A fitted model's guesses for materials that may not exist (not first-principles results)

Calculations on P42/mnm MnF2(100) on Fd-3m Si(110) with ML-r2SCAN+rVV10 with HSE06 band edges yield a barrier height for holes going from MnF2 to Si of -2.4 eV. With ML-r2SCAN+rVV10 with HSE06 band edges, we obtain for rock-salt KI(110) deposited on tetragonal ZrO2(101) a barrier height for holes going from KI to ZrO2 of 1.6 eV. With ML-r2SCAN+rVV10 with HSE06 band edges, we obtain for P-3m1 CaMg2Bi2(0001) on Pbam Ca2SnO4(010) a barrier height for holes going from CaMg2Bi2 to Ca2SnO4 of 4.0 eV. Calculations on cubic CdS(111)A deposited on tetragonal Cu2HgSiTe4(110) with ML-r2SCAN+rVV10 with HSE06 band edges yield a barrier height for holes going from CdS to Cu2HgSiTe4 of -1.2 eV. With ML-r2SCAN+rVV10 with HSE06 band edges, we obtain for trigonal MgCl2(0001) deposited on orthorhombic AlGaN2(010) [wurtzite (10-10)], coincidence cell 2 a barrier height for holes going from MgCl2 to AlGaN2 of -2.4 eV. Calculations on hexagonal BeO(10-10) deposited on rhombohedral CuRhO2(10-14) with ML-r2SCAN+rVV10 with HSE06 band edges yield a barrier height for holes going from BeO to CuRhO2 of -2.4 eV. With ML-r2SCAN+rVV10 with HSE06 band edges, we obtain for Cmcm CaSO4(001) on F-43m GaN(110) a barrier height for holes going from CaSO4 to GaN of -2.3 eV. With ML-r2SCAN+rVV10 with HSE06 band edges, we obtain for cubic C(110) deposited on hexagonal CdS(10-10) a barrier height for holes going from C to CdS of 0.0 eV. Calculations on monoclinic PbTi3O7(101) deposited on spinel ZnSc2S4(110) with ML-r2SCAN+rVV10 with HSE06 band edges yield a barrier height for holes going from PbTi3O7 to ZnSc2S4 of -1.2 eV. Calculations on hexagonal BaAgP(0001) deposited on rhombohedral MoS2(0001) with ML-r2SCAN+rVV10 with HSE06 band edges yield a barrier height for holes going from BaAgP to MoS2 of 1.2 eV. Calculations on tetragonal XeIF7(001) deposited on hexagonal CdSe(0001)A with ML-r2SCAN+rVV10 with HSE06 band edges yield a barrier height for holes going from XeIF7 to CdSe of -3.5 eV. With ML-r2SCAN+rVV10 with HSE06 band edges, we obtain for tetragonal Ba4As2O(001) deposited on monoclinic LuNbO4(010) a barrier height for holes going from Ba4As2O to LuNbO4 of 4.2 eV. With ML-r2SCAN+rVV10 with HSE06 band edges, we obtain for monoclinic BiVO4(010) deposited on tetragonal Pb2ZrTiO6(110) [perovskite (100)] a barrier height for holes going from BiVO4 to Pb2ZrTiO6 of -0.8 eV. Calculations on hexagonal BN(0001) deposited on orthorhombic BaSiN2(010) with ML-r2SCAN+rVV10 with HSE06 band edges yield a barrier height for holes going from BN to BaSiN2 of -4.1 eV. With ML-r2SCAN+rVV10 with HSE06 band edges, we obtain for Fm-3m SrO(100) on P63/mmc MoSe2(0001), fit 2 a barrier height for holes going from SrO to MoSe2 of 0.0 eV. With ML-r2SCAN+rVV10 with HSE06 band edges, we obtain for trigonal ZrS2(0001) deposited on ε-GaSe(0001) a barrier height for holes going from ZrS2 to GaSe of -1.3 eV.